{"formula": "tetragonal ZrCo2Ir", "sg": "No. 123", "xc": "ML-DFT (r2SCAN)", "wavelength of the dip in R(λ) [nm]": 613}
{"formula": "tetragonal BaY2ZnC", "sg": "No. 123", "xc": "ML-DFT (r2SCAN)", "wavelength of the dip in R(λ) [nm]": 587}
{"formula": "hexagonal Sr2Mg2Al3O", "sg": "No. 174", "xc": "ML-DFT (r2SCAN)", "wavelength of the dip in R(λ) [nm]": 535}
{"formula": "cubic Y6Cu23", "sg": "No. 225", "xc": "ML-DFT (r2SCAN)", "wavelength of the dip in R(λ) [nm]": 486}
{"formula": "Ta5Rh", "sg": "Cmmm", "xc": "ML-DFT (r2SCAN)", "wavelength of the dip in R(λ) [nm]": 444}
{"formula": "tetragonal InAgTe2Se4", "sg": "No. 121", "xc": "ML-r2SCAN+rVV10", "wavelength of the dip in R(λ) [nm]": 495}
{"formula": "cubic Nb6GaB", "sg": "No. 200", "xc": "ML-DFT (r2SCAN)", "wavelength of the dip in R(λ) [nm]": 463}
{"formula": "tetragonal YIr15Pd14Ru3", "sg": "No. 111", "xc": "ML-DFT (r2SCAN)", "wavelength of the dip in R(λ) [nm]": 438}
{"formula": "monoclinic La5Se4S", "sg": "No. 11", "xc": "ML-r2SCAN+rVV10", "wavelength of the dip in R(λ) [nm]": 463}
{"formula": "monoclinic Y6GeAs3S2", "sg": "No. 12", "xc": "ML-DFT (r2SCAN)", "wavelength of the dip in R(λ) [nm]": 554}
{"formula": "rhombohedral Sr2PtGa", "sg": "No. 160", "xc": "ML-DFT (r2SCAN)", "wavelength of the dip in R(λ) [nm]": 471}
{"formula": "orthorhombic Mo3RhB3", "sg": "No. 63", "xc": "ML-DFT (r2SCAN)", "wavelength of the dip in R(λ) [nm]": 443}
{"formula": "monoclinic SrCuAu11", "sg": "No. 12", "xc": "ML-DFT (r2SCAN)", "wavelength of the dip in R(λ) [nm]": 443}
{"formula": "cubic CoGaSn", "sg": "No. 216", "xc": "ML-DFT (r2SCAN)", "wavelength of the dip in R(λ) [nm]": 565}
{"formula": "cubic Li3In", "sg": "No. 225", "xc": "ML-DFT (r2SCAN)", "wavelength of the dip in R(λ) [nm]": 471}
{"formula": "tetragonal YZr6In", "sg": "No. 123", "xc": "ML-DFT (r2SCAN)", "wavelength of the dip in R(λ) [nm]": 451}
{"formula": "tetragonal YZr2Rh3", "sg": "No. 123", "xc": "ML-DFT (r2SCAN)", "wavelength of the dip in R(λ) [nm]": 469}
{"formula": "hexagonal TbSc3FeSiB10", "sg": "No. 187", "xc": "ML-DFT (r2SCAN)", "wavelength of the dip in R(λ) [nm]": 551}
{"formula": "orthorhombic LaPd2InGa", "sg": "No. 51", "xc": "ML-DFT (r2SCAN)", "wavelength of the dip in R(λ) [nm]": 428}
{"formula": "orthorhombic Ag4Te2F", "sg": "No. 63", "xc": "ML-DFT (r2SCAN)", "wavelength of the dip in R(λ) [nm]": 591}
{"formula": "trigonal BaSrLa6Ir2", "sg": "No. 162", "xc": "ML-DFT (r2SCAN)", "wavelength of the dip in R(λ) [nm]": 445}
{"formula": "hexagonal V4C2PS", "sg": "No. 187", "xc": "ML-DFT (r2SCAN)", "wavelength of the dip in R(λ) [nm]": 416}
{"formula": "cubic LiCu3", "sg": "No. 221", "xc": "ML-DFT (r2SCAN)", "wavelength of the dip in R(λ) [nm]": 466}
{"formula": "orthorhombic VWTe4", "sg": "No. 31", "xc": "ML-r2SCAN+rVV10", "wavelength of the dip in R(λ) [nm]": 585}